{"formula": "In0.125Ga0.875As/InAs0.5P0.5 on InP(001)", "xc": "ML-HSE06 with spin–orbit coupling", "remark": "this method failed a lab check", "valence band offset (In₀.₁₂₅Ga₀.₈₇₅As relative to InAs₀.₅P₀.₅) [eV]": 0.3}
{"formula": "BaZnOSe", "sg": "#186", "xc": "ML-DFT-HSE06", "estimated VBM–CBM gap [eV]": 3.2}